ML estimates for materials that may not exist:

| Crystal | Functional | Contact potential [eV] |
|---|---|---|
| neodymium hexaboride (111) [Pm-3m]/YMg(110) [Pm-3m] junction | ML-r2SCAN+rVV10 | 0.32 |